Estimates from a network trained on simulations for known or invented materials

ML-r²SCAN run on amorphous Ba33Si22Se45 (remark: a learned potential made the glass) finished: static relative permittivity εr = 14.1
ML-r²SCAN run on amorphous Ga2O3–SnO2–In2O3 (34.1 mol% Ga2O3, 55.1 mol% SnO2, 10.9 mol% In2O3) (remark: a learned potential made the glass) finished: static relative permittivity εr = 13.6
ML-r²SCAN run on amorphous La0.9Ca0.1O1.303N0.098 (remark: a learned potential made the glass) finished: static relative permittivity εr = 25.9
ML-r²SCAN run on amorphous Si31Ge38Te31 (remark: a learned potential made the glass) finished: static relative permittivity εr = 19.1